Values estimated by a neural network

When Fm-3m HfSi(100) on F-43m LuNiSb(100) is calculated with ML-r2SCAN+rVV10 with HSE06 band edges (remark: this method failed a lab check), the electron injection barrier is 0.2 eV.
When v$_{Be}$ migration in ordered BeSe$_{0.75}$S$_{0.25}$ (C2, no. 5) (ion charge: 1, path: the easiest) is calculated with ML-HSE06 on a learned potential's paths, the migration energy is 1.4 eV.
We ran ML-DFT (r2SCAN) on a dilute solid solution of silicon in Sn (I4$_{1}$/amd, no. 141) and found that its heat of solution with respect to the pure elemental solute is 0.9 eV.
When Ru(0001) [P6$_{3}$/mmc] on Rb$_{2}$O(111) [Fm$\bar{3}$m] is calculated with ML-r2SCAN+rVV10 with HSE06 band edges (remark: this method failed a lab check), the electron injection barrier is 2.1 eV.
When Pb on Bi's site in Bi2Se2S (R-3m) (in the growth that favours it most) is calculated with ML-r2SCAN+rVV10 with HSE06 band edges (remark: further charges may be stable), the defect formation energy at mid-gap is 0.3 eV.
When MgAlNi2Ga2 (P-3m1) is calculated with ML-DFT (r2SCAN), the modulus of elasticity in shear is 55 GPa.
We ran ML-r2SCAN+rVV10 on Y$_{2}$C$_{3}$(110) [I$\bar{4}$3d]/Ga$_{2}$O$_{3}$(0001) [R$\bar{3}$c] (remark: this method failed a lab check) and found that its work of separation (WoS) is 2.6 J m-2.
We ran ML-PBEsol+U on ordered Mg$_{1.5}$Cd$_{0.5}$VF$_{6}$ (Cmm2, no. 35) (remark: without LO-TO splitting) and found that its ω$_{max}$(Γ) is 537 cm⁻¹.